Values estimated by a neural network for known or invented materials

Compound & Space group & Case & Functional & Result \\
\hline
CaPuBr6 & R-3 & - & ML-r2SCAN+U+rVV10 & hole mass 3.9 m_e \\
Zr2NiIr & P21/m & (100) surface & ML-PBEsol & surface energy 1.84 J/m2 \\
Cu2CdSnSe4 & I-42m & - & ML-r2SCAN & plasma frequency 0.57 eV \\
Hf$_4$Li$_2$Sb$_4$ON(11$\bar{5}$) surface & P2/m & - & ML-r2SCAN & surface energy 0.52 J/m2 \\
MgCa$_2$O$_3$(10$\bar{1}$1) surface & P6$_3$/mmc & - & ML-r2SCAN+rVV10 & ionization potential 3.99 eV \\
amorphous Al-Sr-Ta-O-N (cation ratio Al:Sr:Ta = 57:38:5, N/(N+O) = 0.14) & - & - & an ML model of a learned potential & density 3.88 g/cm³ \\
AlGaMg$_2$Li$_2$N$_4$ & P2$_1$ & - & ML-r2SCAN+rVV10 & hole mass 1.69 m_e \\
O$_2$Pt$_3$Al & P4/mmm & neutral vacancy on the O sublattice, O-rich growth conditions & ML-r2SCAN & formation energy 1.62 eV \\